* orthorhombic TlNbO2Cl2 (space group Amm2): ML-r2SCAN+rVV10 isochoric specific heat at 298 K 0.32 J/(g K)
* orthorhombic Ta2Sb2O7 (space group Imm2), absolute temperature 300 K: ML-r2SCAN+rVV10 four phonon percent of heat carrying phonons scattering 14
* Rb2LiAsO4 (space group Cmc21): ML-DFT-r2SCAN gap slope with pressure 123 meV/GPa
* hexagonal Sc3Mg3Rh2Cu (space group P-62m): ML-DFT-r2SCAN volume 18 Å³ per atom